ML-r2SCAN predicts that In15Ga10As3S40O2 (space group P-1) has a lattice contribution to the static dielectric constant of 7.4.